Machine-learning estimates, not calculations

According to surrogate r2SCAN, Cr_int in charge state +1 in ZrO2 (monoclinic) has a migration energy of 2.7 eV.